Estimated by a model fitted to DFT

At the ML-predicted r²SCAN+rVV10 level, Pm-3m KZnF3(100) on I4/m Ba2CaWO6(110) shows an ideal work of separation of 2.33 J m⁻².
According to ML-predicted r²SCAN+rVV10, Hf3Al3C5(0001) grown on LuIr2(111) has an ideal work of separation of 3.76 J m⁻².
According to ML-predicted r²SCAN+rVV10, Pt2Ge3(100) grown on Mo3Si(111) has an ideal work of separation of 4.14 J m⁻².
According to ML-predicted r²SCAN+rVV10, the interface between Y(0001) and Zr-terminated orthorhombic perovskite-type SrZrO3(101) (remark: this method failed a lab check: a work of adhesion's change between two substrates) has an ideal work of separation of 1.73 J m⁻².
At the ML-predicted r²SCAN+rVV10 level, NiS(11-20) grown on AuSn(10-11) shows an ideal work of separation of 1.1 J m⁻².
According to ML-predicted r²SCAN+rVV10, P-3m1 ZrTe2(0001) on Fm-3m Ir2P(111) has an ideal work of separation of 1.53 J m⁻².
According to ML-predicted r²SCAN+rVV10, LiI(111) grown on LiRhO2(0001) has an ideal work of separation of 0.93 J m⁻².
According to ML-predicted r²SCAN+rVV10, Pb(111) on NiSi2(111) (fluorite structure) (remark: this method has passed no lab check, and failed one on pairs that react) has an ideal work of separation of 1.25 J m⁻².